compound & space group & functional & remark & result \\
\hline
Co5CuGa4 & P4/mmm & ML-r2SCAN meta-GGA & - & unscreened plasma energy of free electrons 3.51 eV \\
Ge$_{15.5}$Ga$_{12.5}$Lu$_{8.9}$O$_{63.1}$ glass & - & ML-r²SCAN with HSE06's shift & a learned potential made the glass; this method failed a lab check & refractive index at 633 nm 1.845 \\